Surrogate-model predictions

With ML-predicted r2SCAN+rVV10, we obtain for fcc Ag(110) on a cubic Ca(110) substrate a work of separation of 1.97 J/m².

Calculations on fcc Pd(111) on a monoclinic NbTe2(10-1) substrate with ML-predicted r2SCAN+rVV10 yield a work of separation of 1.61 J/m².

With ML-predicted r2SCAN+rVV10, we obtain for cubic HoTe(100) on a β-ThCl4(001) substrate (remark: this method failed a lab check: work of separation) a work of separation of 0.59 J/m².

With ML-predicted r2SCAN+rVV10, we obtain for In(101)/rhombohedral MoB2-structured MoB2(01−12) (remark: this method has passed no lab check, and failed one on pairs that react) a work of separation of 2.3 J/m².

With ML-predicted r2SCAN+rVV10, we obtain for P63/mmc Hf2S(10-12) on P21/c Ag2SiS3(001) (remark: this method failed a lab check: work of separation) a work of separation of 2.08 J/m².

With ML-predicted r2SCAN+rVV10, we obtain for rhombohedral Fe2O3(10-11) on a cubic Rb2PtCl6(100) substrate a work of separation of 0.29 J/m².

Calculations on fcc Ag(110) on a chalcopyrite AgGaTe2(110) substrate with ML-predicted r2SCAN+rVV10 (remark: this method failed a lab check: work of separation) yield a work of separation of 0.99 J/m².

With ML-predicted r2SCAN+rVV10, we obtain for fcc Cu(110) on a tetragonal BaSe3(001) substrate (remark: this method failed a lab check: work of separation) a work of separation of 1.81 J/m².

With ML-predicted r2SCAN+rVV10, we obtain for rhombohedral AlF3(11-20) on a tetragonal AlGaAs2(100) [zincblende (110)] substrate a work of separation of 0.76 J/m².

With ML-predicted r2SCAN+rVV10, we obtain for B2 TbMg(100) on an antifluorite Rh2P(100) substrate a work of separation of 4.65 J/m².

Calculations on D022 NbGa3(001) on a cubic KCl(100) substrate with ML-predicted r2SCAN+rVV10 (remark: this method failed a lab check: work of separation) yield a work of separation of 0.37 J/m².

With ML-predicted r2SCAN+rVV10, we obtain for orthorhombic Cu3Sn(021) on an antiperovskite Ti3InN(100) substrate a work of separation of 2.63 J/m².

Calculations on β′-NbRu(111) on a zircon-type NbBO4(110) substrate with ML-predicted r2SCAN+rVV10 (remark: this method failed a lab check: work of separation) yield a work of separation of 2.4 J/m².

With ML-predicted r2SCAN+rVV10, we obtain for β′-TaRu(110) on a hexagonal Hf(10-10) substrate a work of separation of 4.39 J/m².

With ML-predicted r2SCAN+rVV10, we obtain for orthorhombic SrNbO3(010) on a TiSi2(111) (Fddd) substrate a work of separation of 1.55 J/m².

Calculations on orthorhombic Bi2S3(100) on an orthorhombic MoO3(100) substrate with ML-predicted r2SCAN+rVV10 yield a work of separation of 0.24 J/m².